| compound | method | remark | band offset VBM(CaZrO3) − VBM(BaZrO3) [eV] |
|---|---|---|---|
| CaZrO3/BaZrO3 heterojunction, strained to KNbO3 (001) | an ML model of a dielectric-dependent hybrid with spin–orbit coupling | this method failed a lab check | -0.11 |